Approximate values: calculated results with some random noise added.

In this work, the valence band offset ΔEv (positive if lower in Si) for the Si0.5Ge0.5/Si(111) interface (remark: the alloy is an ordered stand-in) at the approximate r²SCAN level is about 0.45 eV.
The approximate HSE functional places the valence band offset ΔEv (positive if lower in In0.5Ga0.5As) for the In0.5Al0.5As-on-In0.5Ga0.5As(001) heterointerface at -0.15 eV.
Approximate r²SCAN | the In0.5Ga0.5P-on-GaAs(001) heterointerface | valence band offset ΔEv (positive if lower in GaAs) | about -0.23 eV
The approximate r²SCAN valence band offset ΔEv (positive if lower in Si) for the interface of Ge on Si(111) is about 0.64 eV.
The valence band offset ΔEv (positive if lower in GaAs) obtained with approximate HSE for the interface of AlAs on GaAs(001) is about -0.58 eV.
For the valence band offset ΔEv (positive if lower in Si) for the Si0.75Ge0.25/Si(110) interface (remark: the alloy is an ordered stand-in), the approximate HSE value is 0.1 eV.
The approximate r²SCAN functional places the valence band offset ΔEv (positive if lower in Si) for the Ge/Si(111) interface at about 0.83 eV.
The approximate HSE functional places the valence band offset ΔEv (positive if lower in Si) for the interface of GaP on Si(001) at -0.66 eV.
For the Si0.5Ge0.5/Ge(001) interface (remark: the alloy is an ordered stand-in), the valence band offset ΔEv (positive if lower in Ge) at the approximate HSE level of theory is about -0.2 eV.
What does approximate r²SCAN give for the valence band offset ΔEv (positive if lower in In0.5Ga0.5P) of the In0.5Al0.5P-on-In0.5Ga0.5P(001) heterointerface? -0.31 eV.
As for the interface of GaAs on Ge(001), the valence band offset ΔEv (positive if lower in Ge) with approximate r²SCAN comes out at -0.70 eV.
[approximate HSE] The valence band offset ΔEv (positive if lower in GaAs) for the AlAs-on-GaAs(001) heterointerface is about -0.45 eV.
At the approximate HSE level, the valence band offset ΔEv (positive if lower in Si) for the Si0.75Ge0.25/Si(110) interface (remark: the alloy is an ordered stand-in) is about 0.25 eV.
Question: For the GaAs/Ge(001) interface, what is the valence band offset ΔEv (positive if lower in Ge) in approximate HSE? Answer: about -0.7 eV.
In the case of the In0.5Al0.5As-on-In0.5Ga0.5As(001) heterointerface, the valence band offset ΔEv (positive if lower in In0.5Ga0.5As) from approximate r²SCAN is 0.0 eV.
Using approximate r²SCAN, we find that the valence band offset ΔEv (positive if lower in GaAs) for the In0.5Ga0.5P-on-GaAs(001) heterointerface is -0.10 eV.
